These calculated values have been blurred a little, so none is exact

compound, symmetry, case, method, remark, result
4H-SiC, -, C on Si's site next to Mg on Si's site, approximate HSE06, -, reaction energy gain for C_Si(0) + Mg_Si(-1) → C_Si–Mg_Si(-1) 0.56 eV
hexagonal La2O3, P-3m1, substitutional Zr on the La site paired with Al substituting for La at nearest-neighbour distance, approximate HSE06, the host may rearrange around Al_La–Zr_La(+2), transition level for +2/+1 relative to the VBM 0.2 eV
alpha-GaN, -, arsenic atom occupying a nitrogen site next to indium at a gallium site, approximate HSE06, -, fixed-charge binding energy for As_N(0) + In_Ga(0) → As_N–In_Ga(0) -0.08 eV
silicon, -, Al at a site normally held by Si next to Sn substituting for Si, approximate HSE06, -, binding energy (positive if they attract) (Al_Si(-1) + Sn_Si(0) → Al_Si–Sn_Si(-1)) 0.06 eV
Si3N4, P63/m, "platinum migration by the interstitial mechanism, β-phase, charge 0", approximate r2SCAN, -, rate-limiting migration barrier (along [0 0 1]) 0.6 eV
α-quartz SiO2, P3221, nearest-neighbor pair of Zr substituting for Si and a S atom occupying an O site, approximate HSE06, the host may rearrange around S_O–Zr_Si(+2), location of ε(+2/+1) above the valence band edge 1.59 eV
wurtzite AlN, P63mc, substitutional Si on the Al site immediately neighbouring Si at a site normally held by Al, approximate HSE06, -, binding energy of the +2 complex -0.91 eV
BN, F-43m, complex of a Mg_B substitution and a missing N atom, approximate HSE06, v_N can rearrange into a lower defect, pair binding energy (Mg_B(0) + v_N(+2) → Mg_B–v_N(+2)) 3.98 eV
monoclinic ZrO2, P21/c, 1NN complex of an interstitial F atom with Al on the Zr sublattice, approximate HSE06, Al_Zr–F_i(0) can rearrange into a lower defect; Al_Zr–F_i can rearrange into a lower defect; the host may rearrange around F_i(0); F_i can rearrange into a lower defect, binding energy for all-neutral constituents 2.53 eV
rock-salt MgO, -, "Hf atom at an interstitial site in charge state +2, unpaired electrons: 2", approximate HSE06, "If the spin changes on the way, to 0 unpaired electrons, the barrier in r2SCAN could be as low as 0.82 eV; If the spin changes on the way, to 0 unpaired electrons, the barrier in HSE06 could be as low as 0.78 eV", long-range migration barrier (in all three dimensions) 1.66 eV
bixbyite In2O3, Ia-3, nearest-neighbour pair of the Sn-on-In substitution and substitutional W on the In site, approximate HSE06, -, E_B (neutral) -0.43 eV
diamond, -, nearest-neighbor pair of substitutional Sn on the C sublattice and an O_C substitution, approximate HSE06, -, E_C − ε(0/-1) 1.92 eV
hcp Co, -, Cu_Co bound to a nearest-neighbour Co vacancy, approximate r2SCAN, -, migration barrier (in all three dimensions) 0.63 eV
zinc-blende GaP, F-43m, Cd on Ga's site next to a vacancy of Ga, approximate HSE06, Cd_Ga–v_Ga(0) can rearrange into a lower defect; the host may rearrange around Cd_Ga–v_Ga(0); Cd_Ga–v_Ga can rearrange into a lower defect, transition level below conduction band (0/-2) 1.56 eV
Sc2O3, Ia-3, "interstitial P diffusion, bixbyite, charge +5", approximate HSE06, "r2SCAN's barrier changed by -0.66 eV from the smaller supercell to the larger, so it may not be converged in the cell's size", hopping barrier for long-range diffusion (in all three dimensions) 2.15 eV
alpha-Ge, -, complex of a C atom occupying a Ge site and Si replacing a Ge atom, approximate HSE06, -, binding energy with pair and constituents neutral 0.07 eV
β-Ga2O3, -, Ge_Ga-V_O complex, approximate HSE06, Ge_Ga–v_O(+3) has rearranged away from the named sites, binding energy (positive if they attract) (Ge_Ga(+1) + v_O(+2) → Ge_Ga–v_O(+3)) -0.74 eV
"zircon, ZrSiO4", -, S_int^-2, approximate r2SCAN, "In r2SCAN a form with the displaced host atom further from the guest, or the host further rearranged, lies up to 0.7 eV below the lowest compact form", kinetic barrier to long-range diffusion (along [0 0 1]) 0.2 eV
Y3Al5O12, -, "Cl_O–V_O pair carrying total charge +1, garnet", approximate r2SCAN, At the highest saddle the closed shell isn't the lowest electronic state, migration energy (in all three dimensions) 3.85 eV
"Hf0.5Zr0.5O2 in hafnia's polar orthorhombic form, with Hf and Zr in alternate (001) planes", -, F_O-N_O complex, approximate HSE06, the host may rearrange around F_O–N_O(+6); F_O–N_O(+6) may not be converged, thermodynamic +6/+4 level above the valence band 1.26 eV
SnO2, P42/mnm, "interstitial Mg diffusion, rutile, charge +2", approximate r2SCAN, -, activation energy for migration (along [0 0 1]) 0.33 eV
"crystalline InGaZnO4, with Ga and Zn ordered in rows", -, nearest-neighbour pair of the Zn-on-Ga substitution and Sn substituting for Ga, approximate HSE06, -, "energy lowering upon pairing, Sn_Ga(+1) + Zn_Ga(0) → Sn_Ga–Zn_Ga(+1) 0.25 eV"
ferroelectric orthorhombic HfO2, -, Mg occupying one Hf site in the first coordination shell of Al occupying one Hf site, approximate HSE06, the host may rearrange around Al_Hf–Mg_Hf(-1), ε(-1/-3) above the valence band maximum 1.5 eV
GaAs, F-43m, "Pd_i in charge state 0, zinc-blende", approximate HSE06, -, kinetic barrier to long-range diffusion (in all three dimensions) 0.02 eV